Source of all values: a machine-learned model estimating the named method's output, not calculations or measurements. Some random noise has been added.

For the interfacial dopant segregation energy for the Mo interstitial placed at the Eu-on-Si(001) interface (remark: an idealized interface), the ML-predicted r2SCAN value is -5.60 eV.
What does ML-predicted r2SCAN give for the relaxed adhesion energy (work per area to split the interface, minimized over which surface keeps the impurity) of Sb(0001) deposited over an amount of F equivalent to 1.11 ML on Si-ended CoSi(111) (FeSi structure) (remark: not checked against measurements)? 0.17 J/m2.
Based on ML-predicted r2SCAN, the dopant segregation energy (best interface site relative to the semiconductor interior, negative if the interface is preferred) for the Te-on-Si substitution at the junction of Y3Au2 (relaxed from COD 2018283) and Si(001) (remark: an idealized interface) is estimated at -2.7 eV.
Note on an interstitial Ta atom at the interface that Si(001) forms with amorphous Hf2La2O7 (remark: an idealized interface; a learned potential made the glass): dopant segregation energy (positive if the dopant prefers the semiconductor interior to every interface site) with ML-predicted r2SCAN is 0.6 eV.
The entry for the Cu(111)-on-Nb-ended NbB2(0001) (aluminium diboride structure) interface carrying 13.4 atoms of Cr per square nanometre (remark: not checked against measurements) records the ML-predicted r2SCAN separation energy per unit area (after relaxation, impurity kept on the side that minimizes the energy) as about 3.3 J/m².
[ML-predicted r2SCAN+rVV10] The relaxed separation work (lower of the values for leaving the impurity on the film or on the substrate) for Ag(001) on scheelite-type HfGeO4(001) with a sheet density of 9.4e14 S atoms per cm² trapped beneath the film (remark: this method failed a lab check: a work of adhesion's change between two substrates) is 0.3 J/m2.
ML-predicted r2SCAN | interstitial Zr at the boundary between Si(001) and a film of Yb (remark: an idealized interface) | segregation energy (final minus initial energy as the dopant leaves the semiconductor interior for the best interface site) | -0.37 eV
